Surrogate-model predictions

## amorphous Hf0.8Y0.2O1.9 on InGaSb2
ML-r2SCAN with hybrid band edges results
remark: a learned potential made the glass; this method failed a lab check
ΔEc (Hf₀.₈Y₀.₂O₁.₉ relative to InGaSb₂): 3.0 eV